Properties predicted by machine learning for known or invented materials:

With ML-r2SCAN, we obtain for VPt5Zn2 (R-3c) a B0 of 219 GPa.
With ML-r2SCAN, we obtain for Li14Zn6Ir7 (P4/mmm) a B0 of 80 GPa.
With ML-r2SCAN+rVV10, we obtain for Cs7AsTe2 (P2/m) a B0 of 11.7 GPa.
With ML-r2SCAN+D4, we obtain for Al5As2PSe3 (Pmm2) a B0 of 55 GPa.
With ML-r2SCAN+rVV10, we obtain for Cu4As3 (R3m) a B0 of 101 GPa.
With ML-r2SCAN, we obtain for MgAl4N4 (R-3m) a B0 of 176 GPa.
Calculations on K5Al6Sn2BP10 (C2) with ML-r2SCAN yield a B0 of 43.8 GPa.
Calculations on Sc5Pt (P4/mmm) with ML-r2SCAN yield a B0 of 70 GPa.
With ML-r2SCAN+rVV10, we obtain for PbGaS2Br (I4mm) a B0 of 33.7 GPa.
Calculations on MgV2F12 (P31c) with ML-r2SCAN+U yield a B0 of 17.7 GPa.
With ML-r2SCAN, we obtain for Sc3Zr3N5 (F222) a B0 of 197 GPa.
Calculations on ZrTa2Te6 (C2/m) with ML-r2SCAN+rVV10 yield a B0 of 33.5 GPa.
With ML-r2SCAN+rVV10, we obtain for BiAsTe (P31m) a B0 of 32.7 GPa.
Calculations on MgGaAlSe4 (I-4) with ML-r2SCAN+rVV10 yield a B0 of 40.9 GPa.
With ML-r2SCAN+rVV10, we obtain for Zn4GaSbSe8 (P-4) a B0 of 44.8 GPa.
With ML-r2SCAN+rVV10, we obtain for ZnInSbPo (R3m) a B0 of 42.9 GPa.